Machine-learning estimates:

ML-HSE06 gives monoclinic B6Cs3GdH24 (P2_1/c) a high-frequency dielectric constant ε∞ of 2.43.

ML-r²SCAN predicts that the monoclinic NaO3RaTl (20-1) surface (C2/c) has an ionization potential (IP) of 3.99 eV.

ML-r2SCAN+rVV10 predicts that a-(In2O3)0.426(TiO2)0.326(Ga2O3)0.124(WO3)0.124 (remark: a learned potential made the glass) has a ΔE_form of -2.21 eV per atom.

ML-r²SCAN gives orthorhombic AlC4In7V24 (Immm) a bulk modulus K of 140 GPa.

ML-r2SCAN+rVV10 gives a film of CuAu(101) on La2O3(0001) (remark: this method failed a lab check) a separation work of 0.91 J/m^2.

ML-r²SCAN predicts that Ag2CdSiSe4 (I-4) has a hole effective mass of 1.04 m_0.

ML-r2SCAN+rVV10 predicts that a neutral v_{Zn} center in rhombohedral InPSZn (R3m) (under zinc-rich conditions) has a defect formation energy of 2.91 eV.

ML-r²SCAN gives a-Si0.56Sc0.38Al0.06O0.965N0.543 (remark: a learned potential made the glass) an energy of formation per atom of -2.48 eV per atom.

ML-HSE06 predicts that orthorhombic BaNb2O4 (Cmm2) has a predicted band-gap energy of 1.38 eV.

ML-r²SCAN predicts that the cubic AlH6LiTl2 (111) surface (Fm-3m) has an ionization potential (IP) of 4.86 eV.

ML-r2SCAN+rVV10 predicts that a-(Y2O3)0.372(Ta2O5)0.336(CaO)0.23(B2O3)0.062 (remark: a learned potential made the glass) has a modulus of elasticity in tension of 99 GPa.

ML-r²SCAN predicts that monoclinic Nb2PRu2Sb (Pm) has a hole effective mass of 0.67 m_0.

ML-r²SCAN predicts that orthorhombic CoFe5Pt4 (Pmmm) (remark: without LO-TO splitting) has a highest-frequency Γ mode without LO–TO splitting of 264 cm⁻¹.

ML-r²SCAN predicts that a-(Al2O3)0.25(SiO2)0.387(HfO2)0.362 (remark: a learned potential made the glass) has a static relative permittivity εr of 9.1.

ML-r²SCAN predicts that orthorhombic BiCa2NiO11Sb2 (Pmm2) has a predicted band-gap energy of 0.35 eV.

ML-r²SCAN gives the orthorhombic AuGaLa (101) surface (Pnma) a surface energy of 0.83 J/m^2.